Crystal & Space group & Functional & Remark & Lower limit of lattice thermal conductivity [W m⁻¹ K⁻¹] \\
\hline
VMnNiIr & Pmmm, No. 47 & ML-r2SCAN & probably metallic, and in good metals electrons carry most of the heat & 1.1 \\
In$_{6}$Fe$_{2}$Pd$_{3}$Pt$_{5}$ & Cmcm, No. 63 & ML-r2SCAN & probably metallic, and in good metals electrons carry most of the heat & 0.63 \\
RbTi$_{3}$Nb$_{4}$O$_{9}$F$_{2}$ & Cmmm, No. 65 & ML-r2SCAN & probably metallic, and in good metals electrons carry most of the heat & 1.4 \\
Mg3YPd8 & R3m & ML-r2SCAN & probably metallic, and in good metals electrons carry most of the heat & 0.77 \\